Properties predicted by machine learning for possibly hypothetical materials

Tl2NbF7 (P21/c) was studied in ML-DFT-r2SCAN, where its C13 equals 18 GPa.